Within ML-r2SCAN, ScB2Ru4Ga (R-3m) is found to have an E_f of -0.45 eV atom⁻¹. Within ML-r2SCAN, a crystalline gallium gate on a-HfO2, with 4.5 interfacial O atoms per nm² (remark: a learned potential made the glass) is found to have a rigid work of separation of 2.55 J m-2. The (22-41) surface of RuTi6Si2 (P-62m, #189) was studied in ML-r2SCAN, where its r²SCAN adsorption energy of O equals -3.67 eV. Ra2PoO4 (C2/m) was studied in ML-HSE06, where its estimated energy band gap equals 2.40 eV. Within ML-r2SCAN, IrCo6Nb21Hf3 (Fm-3m, #225) is found to have a bulk modulus of 181 GPa. Within ML-HSE06 with spin–orbit coupling, Si0.96875Sn0.03125/Si0.65625Ge0.34375 on Si0.625Ge0.375(001) (remark: this method failed a lab check) is found to have an electron barrier from Si0.96875Sn0.03125 into Si0.65625Ge0.34375 of 0.23 eV. Within ML-HSE06, Co2CaP2 (P-3m1, #164) is found to have an estimated energy band gap of 0.00 eV. TlCdFeF6 (P-31c) was studied in ML-r2SCAN+U, where its average electron effective mass equals 32 m₀.